Output of a DFT surrogate for materials that may not exist (not first-principles results).

tetragonal Li2ZnSnTe4 [#121], Ba at the Li position (Ba_Li)
functional: ML-r2SCAN with HSE06 band edges
remark: further charges may be stable
transition level below conduction band (+1/0): 0.0 eV

CaCoBi4S4O4 [C2/c], O on S's site
functional: ML-r2SCAN with HSE06 band edges
remark: further charges may be stable
transition level below conduction band (+1/0): 1.6 eV

rhombohedral Al3O3N [#166], C at the N position (C_N)
functional: ML-r2SCAN with HSE06 band edges
remark: further charges may be stable
transition level below conduction band (+1/0): 4.0 eV

triclinic C12H12MgCl2N2O2 [#2], N vacancy (V_N)
functional: ML-DD-RSH-CAM
remark: further charges may be stable
transition level below conduction band (+1/0): 3.3 eV

monoclinic Pd2PtP4S2 [#14], Zr at the Pt position (Zr_Pt)
functional: ML-r2SCAN+rVV10 with HSE06 band edges
remark: further charges may be stable
transition level below conduction band (+1/0): 1.0 eV

Ga2GeO5 [Cmcm], Fe on Ga's site
functional: ML-HSE06
remark: further charges may be stable
transition level below conduction band (+1/0): 3.3 eV

tetragonal KHF2 (potassium bifluoride) [#140], Pr at the K position (Pr_K)
functional: ML-HSE06
remark: further charges may be stable; 4f levels left out
transition level below conduction band (+1/0): 1.5 eV

rhombohedral AgInO2 (silver indium oxide) [#166], Cd at the In position (Cd_In)
functional: ML-DD-RSH-CAM
remark: further charges may be stable
transition level below conduction band (+1/0): 1.9 eV

triclinic AgCa2Si3O8(OH) [#2], H vacancy (V_H)
functional: ML-HSE06
remark: further charges may be stable
transition level below conduction band (+1/0): 4.5 eV

orthorhombic RbNa2BO3 [#59], Eu at the Rb position (Eu_Rb)
functional: ML-r2SCAN with HSE06 band edges
remark: further charges may be stable
transition level below conduction band (+1/0): 1.2 eV

trigonal SrCa2P2 [#164], La at the Ca position (La_Ca)
functional: ML-r2SCAN+rVV10 with HSE06 band edges
remark: further charges may be stable
transition level below conduction band (+1/0): 0.1 eV

monoclinic Ag2CdSnSeS3 [#8], Ca at the Sn position (Ca_Sn)
functional: ML-DD-RSH-CAM
remark: further charges may be stable
transition level below conduction band (+1/0): 1.0 eV

monoclinic PdGeS3 [#12], vanadium at the Ge position
functional: ML-HSE06
remark: further charges may be stable
transition level below conduction band (+1/0): 1.8 eV

rhombohedral CdInAsS [#160], Cr at the Cd position (Cr_Cd)
functional: ML-HSE06
remark: further charges may be stable
transition level below conduction band (+1/0): 0.8 eV

monoclinic MoTe3 [#11], Br at the Te position (Br_Te)
functional: ML-r2SCAN+rVV10 with HSE06 band edges
remark: further charges may be stable
transition level below conduction band (+1/0): 0.2 eV

tetragonal Al2CTe [#115], Er at the Al position (Er_Al)
functional: ML-HSE06
remark: further charges may be stable; 4f levels left out
transition level below conduction band (+1/0): 0.4 eV